Machine-learning estimates, not calculations

surrogate r2SCAN+rVV10 gives L12 ScRh$_{3}$(100) on an antifluorite Na$_{2}$O(111) substrate (remark: this method failed a lab check: work of separation) a work of separation W$_{sep}$ of 0.66 J m⁻². surrogate r2SCAN+rVV10 gives Fm-3m Pt(111) on C2/m HgCdO2(010) (remark: this method failed a lab check: work of separation) a work of separation W$_{sep}$ of 1.44 J m⁻². surrogate r2SCAN+rVV10 gives orthorhombic Cu$_{3}$Sn(100) on an orthorhombic ZrPtGe(101) substrate a work of separation W$_{sep}$ of 2.59 J m⁻². surrogate r2SCAN+rVV10 predicts that P63mc ZnO(0001)B on Cmcm InVO4(010) has a work of separation W$_{sep}$ of 1.88 J m⁻². surrogate r2SCAN+rVV10 predicts that hexagonal TiB$_{2}$(0001) on a bcc Mo(100) substrate has a work of separation W$_{sep}$ of 5.53 J m⁻². surrogate r2SCAN+rVV10 predicts that the La(001)–tungsten carbide-structured TaN(10$\bar{1}$0) interface (remark: this method has passed no lab check, and failed one on pairs that react) has a work of separation W$_{sep}$ of 2.6 J m⁻². surrogate r2SCAN+rVV10 predicts that tetragonal PdS(100) on a cubic KBr(100) substrate has a work of separation W$_{sep}$ of 0.42 J m⁻². surrogate r2SCAN+rVV10 predicts that P42/mnm TiO2(110) on R-3m SrUO4(01-12) has a work of separation W$_{sep}$ of 1.17 J m⁻². surrogate r2SCAN+rVV10 predicts that the Re(0001)–ReB$_{2}$(11$\bar{2}$0) interface (remark: this method has passed no lab check, and failed one on pairs that react) has a work of separation W$_{sep}$ of 5.48 J m⁻². surrogate r2SCAN+rVV10 gives hexagonal Ru(10$\bar{1}$0) on a rock-salt LiF(100) substrate (remark: this method failed a lab check: work of separation) a work of separation W$_{sep}$ of 0.62 J m⁻². surrogate r2SCAN+rVV10 gives rhombohedral CaGa$_{2}$As$_{2}$(10$\bar{1}$4) on an orthorhombic BaI$_{2}$(100) substrate a work of separation W$_{sep}$ of 0.35 J m⁻². surrogate r2SCAN+rVV10 gives bcc Li(110) on a cubic ScF$_{3}$(110) substrate (remark: this method failed a lab check: work of separation) a work of separation W$_{sep}$ of 0.97 J m⁻². surrogate r2SCAN+rVV10 gives trigonal Pr$_{2}$O$_{2}$S(0001) on a tetragonal AgLaOS(001) substrate a work of separation W$_{sep}$ of 0.79 J m⁻². surrogate r2SCAN+rVV10 predicts that monoclinic HfSe$_{3}$(10$\bar{1}$) on a hexagonal TlInS$_{2}$(0001) substrate has a work of separation W$_{sep}$ of 0.27 J m⁻². surrogate r2SCAN+rVV10 predicts that Fd-3m Bi2Ir2O7(100) on Fd-3m Ca2Ta2O7(100) (remark: this method failed a lab check: work of separation) has a work of separation W$_{sep}$ of 1.66 J m⁻². surrogate r2SCAN+rVV10 gives tetragonal Mo$_{3}$B$_{2}$(201) on an orthorhombic BiInO$_{3}$(010) substrate (remark: this method failed a lab check: work of separation) a work of separation W$_{sep}$ of 2.47 J m⁻². surrogate r2SCAN+rVV10 gives cubic LaPt$_{2}$(111) on a hexagonal Pd$_{2}$Si(11$\bar{2}$1) substrate a work of separation W$_{sep}$ of 2.98 J m⁻². surrogate r2SCAN+rVV10 gives orthorhombic AuSn$_{4}$(010) on a rock-salt InTe(110) substrate a work of separation W$_{sep}$ of 0.73 J m⁻². surrogate r2SCAN+rVV10 gives rutile RuO$_{2}$(101) on a hexagonal Re(10$\bar{1}$0) substrate a work of separation W$_{sep}$ of 3.88 J m⁻². surrogate r2SCAN+rVV10 predicts that Fm-3m Au(111) on P-31c Ti3O(10-10) has a work of separation W$_{sep}$ of 3.44 J m⁻². surrogate r2SCAN+rVV10 gives hexagonal Na$_{3}$P(10$\bar{1}$0) on an α-Cr$_{2}$O$_{3}$(0001) substrate a work of separation W$_{sep}$ of 2.22 J m⁻². surrogate r2SCAN+rVV10 gives tetragonal YSi$_{2}$(001) on a tetragonal SrMoO$_{4}$(001) substrate (remark: this method failed a lab check: work of separation) a work of separation W$_{sep}$ of 0.53 J m⁻². surrogate r2SCAN+rVV10 predicts that orthorhombic KNbO$_{3}$(010) on a tetragonal Ba$_{2}$ZrO$_{4}$(001) substrate has a work of separation W$_{sep}$ of 0.58 J m⁻². surrogate r2SCAN+rVV10 predicts that Pm-3m LaPd3(110) on Pnnm FeAs2(101) (remark: this method failed a lab check: work of separation) has a work of separation W$_{sep}$ of 2.5 J m⁻². surrogate r2SCAN+rVV10 gives monoclinic MnPS$_{3}$(001) on a cubic Cs$_{2}$GeF$_{6}$(111) substrate a work of separation W$_{sep}$ of 0.22 J m⁻². surrogate r2SCAN+rVV10 predicts that orthorhombic Ir$_{3}$Si$_{4}$(100) on a CsCl-type PrHg(110) substrate has a work of separation W$_{sep}$ of 2.56 J m⁻². surrogate r2SCAN+rVV10 gives hexagonal Ba$_{4}$Ta$_{2}$O$_{9}$(10$\bar{1}$0) on an orthorhombic InOF(101) substrate a work of separation W$_{sep}$ of 0.67 J m⁻². surrogate r2SCAN+rVV10 gives R3m Sb2TeSe2(0001) on P-6m2 InSe(0001) a work of separation W$_{sep}$ of 0.28 J m⁻². surrogate r2SCAN+rVV10 predicts that monoclinic Nb$_{2}$Se(001) on a tetragonal BaAl$_{2}$Te$_{4}$(100) substrate (remark: this method failed a lab check: work of separation) has a work of separation W$_{sep}$ of 0.37 J m⁻². surrogate r2SCAN+rVV10 predicts that cubic CdTe(110) on a cubic CaF$_{2}$(110) substrate has a work of separation W$_{sep}$ of 0.28 J m⁻². surrogate r2SCAN+rVV10 predicts that cubic SrSe(100) on a cubic InAs(100) substrate has a work of separation W$_{sep}$ of 0.7 J m⁻². surrogate r2SCAN+rVV10 gives the Cu(001)–ZrSi(111) interface (remark: this method has passed no lab check, and failed one on pairs that react) a work of separation W$_{sep}$ of 2.87 J m⁻².